Wherever a method is named below, the value is a machine-learned estimate of what it would give, not a calculation or measurement. Some random noise has been added.

We consider the interface between Ta(110) and Ti-terminated Ti2AlN(0001) containing Cl at a coverage of 0.30 ML (remark: this method has passed no lab check, and failed one on pairs that react), for which the estimated r2SCAN+rVV10 work of adhesion (energy per area to part the interface into relaxed surfaces, leaving the impurity where the energy is lower) is 2.2 J/m².
The estimated r2SCAN functional places the segregation energy (final minus initial energy as the dopant leaves the semiconductor interior for the best interface site) for interstitial S at the interface of Si(001) with an overlayer of Pd (remark: an idealized interface) at about -2.4 eV.
Based on estimated HSE06, the pairing energy (neutral defects, > 0 is attractive) for interstitial Mn next to interstitial S in diamond cubic Si (Fd-3m) is estimated at about 1.31 eV.
Property: work of separation (relaxed, with the impurity staying on whichever surface gives the lower energy); system: a film of Au(111) on Si-terminated La2SiO5(010) with 10.5 atoms/nm² of Zr at the interface (remark: this method failed a lab check: a work of adhesion's change between two substrates); estimated r2SCAN+rVV10 value: 1.63 J/m².
The predicted total vacancy-dopant binding energy for a complex of one vacancy and two Mg and two Ga on adjoining lattice sites in diamond cubic silicon (remark: all defects neutral), using estimated HSE06, is 6.1 eV.
The table lists the estimated r2SCAN best-site segregation energy (interface minus semiconductor interior) for an extra Hf atom between lattice sites placed at the PtSi-on-Ge(111) interface (remark: an idealized interface) as -3.3 eV.
What does estimated HSE06 give for the sequential binding energy (energy with which the preformed neutral cluster holds one further neutral interstitial) of the defect in diamond-cubic Ge (Fd-3m, cubic) made by adding an extra Ti atom between lattice sites to a single Be3V defect? 2.2 eV.
Checked the estimated r2SCAN best-site segregation energy (interface minus semiconductor interior) for interstitial Cu sitting between the Pd (fcc) film and the Si(110) surface (remark: an idealized interface) and got -1.63 eV.
Turning to La(111) on Ti-terminated TiB2(0001) with a sheet density of 4.2e14 S atoms per cm² between them (remark: not checked against measurements), the estimated r2SCAN impurity-modified work of separation amounts to 2.07 J/m².
Checked the estimated r2SCAN film-substrate work of separation (including relaxation, with the impurity remaining on the surface where it is more stable) for the Ta(110)-on-Ti-terminated Ti2AlN(0001) interface carrying 5.2e14 Al atoms per square centimetre (remark: not checked against measurements) and got about 2.87 J/m².
For Li at an interstitial site placed at the Zr3Cu4Si2 (relaxed from COD 1539121)-on-Si(110) interface (remark: an idealized interface), we find the estimated r2SCAN dopant segregation energy (positive if the dopant prefers the semiconductor interior to every interface site) to be about -0.9 eV.
Turning to an interface between a-Sc0.6La0.4O1.5 and Si(001) containing one N atom in an interstitial position (remark: an idealized interface; a learned potential made the glass), the estimated r2SCAN best-site segregation energy (interface minus semiconductor interior) amounts to -0.85 eV.
At the estimated r2SCAN level, the relaxed separation work for the Rh(111)-on-O-terminated PdCoO2(0001) interface carrying O at a dose of 4.2e14 cm^-2 (remark: not checked against measurements) is about 1.7 J/m².
